Q: What does ML-r2SCAN+rVV10 give for Cu5Ga3Al2Se9S [C2]?
A: The shear modulus G is 31.5 GPa.

Task: estimate the ML-r2SCAN with HSE06's shift result for non-crystalline Y$_{0.59}$Si$_{0.32}$Mg$_{0.09}$O$_{1.62}$ (remark: a learned potential made the glass; this method failed a lab check).
Answer: predicted Tauc band gap 5.92 eV

Q: What does ML-DFT-r2SCAN give for orthorhombic Ca-Ag-Al compound CaAg$_{6}$Al$_{6}$ [Immm]?
A: The predicted band-gap energy is 0.00 eV.

Task: estimate the ML-DFT-r2SCAN result for hexagonal barium iron germanide BaFeGe$_{3}$ [P6$_{3}$/mmc].
Answer: direction-averaged coefficient of linear thermal expansion (CLTE) at 300 K 16.7 ppm/°C

Task: estimate the ML-DFT-r2SCAN result for VIr in contact with gallium arsenide (100).
Answer: interface energy 1.23 J/m^2

Q: What does ML-r2SCAN with HSE06 band edges give for ZrB12 on CdS(10-10) (remark: this method failed a lab check)?
A: The electron barrier height is -0.01 eV.

Q: What does ML-DD-RSH-CAM give for the H interstitial in monoclinic zinc tungsten oxide (remark: further charges may be stable)?
A: The E(+/0) - E$_{VBM}$ is 4.67 eV.

Q: What does ML-r2SCAN with hybrid band edges give for Tb$_{0.9}$Ba$_{0.1}$O$_{1.45}$ on top of 4H-SiC (remark: a learned potential made the glass; this method failed a lab check; 4f levels left out)?
A: The electron tunneling barrier is -0.31 eV.

Task: estimate the ML-r2SCAN with HSE06 band edges result for Mg on Li's site in LiBeP [P4/nmm] (in the growth that favours it most) (remark: further charges may be stable).
Answer: ΔH$_{f}$ (E$_{F}$ = E$_{VBM}$ + E$_{g}$/2) 0.60 eV

Q: What does ML-DFT-r2SCAN give for Na3Sc7In3Rh [P21/m]?
A: The ω$_{p}$ is 1.35 eV.

Q: What does ML-DFT-r2SCAN give for the (111) surface of Cs3Sc3MnCuO9 [Pbam] (from the bulk band edges)?
A: The valence band maximum below the vacuum level is 3.55 eV.

Q: What does ML-DFT-r2SCAN give for monoclinic BaPdP$_{2}$O$_{8}$ [P2$_{1}$/c]?
A: The heat of formation is -2.17 eV atom⁻¹.